Estimates, from a fitted model

ML-estimated elastic constant C12 [GPa]:
Ba<sub>0.7</sub>La<sub>0.3</sub> = 9
LiKSeO4 = 23
HoAl2Ni2C = 100
La<sub>2</sub>Br<sub>4</sub>O (space group #166) = 27
Fe0.74Ni0.26 = 120
CsPF<sub>6</sub> = 7.3
GaBr (space group #138) = 11
FeZrCu = 90